Surrogate-model predictions

We ran ML-estimated r²SCAN+rVV10 on Pt₂Ge₃(100) on a Ba₂PbO₄(110) substrate (remark: this method failed a lab check: work of separation) and found that its interfacial work of separation is 1.58 J m⁻².